At the ML-r2SCAN with HSE06 band edges level, a F_S center in argyrodite Ag7PS6 (at the defect's most favorable μ limit) (remark: further charges may be stable) shows an E_form (E_F at midgap) of 0.5 eV.

According to an ML model of the study of a defect (r2SCAN+rVV10, against HSE06's band edges), interstitial Br in Mg2SnSe2I2 (R-3m) (remark: further charges may be stable) has an E_form (mid-gap Fermi level, growth conditions favoring the defect) of 2.0 eV.

According to ML-r2SCAN with HSE06 band edges, interstitial Mg in K2MgH4 (I4/mmm) (in the growth that favours it most) (remark: further charges may be stable) has an E_form (E_F at midgap) of 2.2 eV.

At the ML model of the study of a defect (r2SCAN, against HSE06's band edges, with one trapped carrier's self-interaction removed) level, a F_S center in MgBe2S3 (Cc) (remark: further charges may be stable) shows an E_form (mid-gap Fermi level, growth conditions favoring the defect) of 0.8 eV.

At the ML-r2SCAN with HSE06 band edges level, a Li_Zn center in BaZn(BO3)F (P-6) (at the defect's most favorable μ limit) (remark: further charges may be stable) shows an E_form (E_F at midgap) of 0.3 eV.

According to an ML model of the study of a defect (r2SCAN, against HSE06's band edges), a Pd_Ga center in ordered Ga0.25Al0.75N (Pm) (remark: further charges may be stable) has an E_form (mid-gap Fermi level, growth conditions favoring the defect) of 6.2 eV.

According to an ML model of the study of a defect (r2SCAN+rVV10, against HSE06's band edges), a H_i center in FrLiSnTe2 (P4/nmm) (remark: further charges may be stable) has an E_form (mid-gap Fermi level, growth conditions favoring the defect) of 1.6 eV.

According to ML-r2SCAN+rVV10 with HSE06 band edges, a Se_S center in Ba4In2S2Se5 (P4/mbm) (at the defect's most favorable μ limit) (remark: further charges may be stable) has an E_form (E_F at midgap) of 0.0 eV.

At the ML-r2SCAN with HSE06 band edges level, a Cl_O center in BiTa7O19 (P-6c2) (at the defect's most favorable μ limit) (remark: further charges may be stable) shows an E_form (E_F at midgap) of 0.6 eV.

At the ML-r2SCAN+rVV10 with HSE06 band edges level, S on Al's site in CuAl3TeS4 (P1) (in the growth that favours it most) (remark: further charges may be stable) shows an E_form (E_F at midgap) of 3.3 eV.

According to ML-r2SCAN with HSE06 band edges, a Sn_In center in InGaO3 (P63/mmc) (at the defect's most favorable μ limit) (remark: further charges may be stable) has an E_form (E_F at midgap) of -1.4 eV.

According to ML-r2SCAN+rVV10 with HSE06 band edges, a Ra_Cu center in RaCu2ThS4 (Cm) (at the defect's most favorable μ limit) (remark: further charges may be stable) has an E_form (E_F at midgap) of 2.7 eV.

At the ML-r2SCAN with HSE06 band edges level, a H_i center in BaCuSbOS2 (P21/m) (at the defect's most favorable μ limit) (remark: further charges may be stable) shows an E_form (E_F at midgap) of 1.3 eV.

At the ML-r2SCAN with HSE06 band edges level, a V_Al center in Al8O7Cl8 (Cmm2) (at the defect's most favorable μ limit) (remark: further charges may be stable) shows an E_form (E_F at midgap) of 2.0 eV.

According to an ML model of the study of a defect (r2SCAN, against HSE06's band edges), interstitial F in RbTlO2 (I-42d) (remark: further charges may be stable) has an E_form (mid-gap Fermi level, growth conditions favoring the defect) of 1.4 eV.

According to ML-r2SCAN+rVV10 with HSE06 band edges, a Ge_S center in HgS (P3221) (at the defect's most favorable μ limit) (remark: further charges may be stable) has an E_form (E_F at midgap) of 1.8 eV.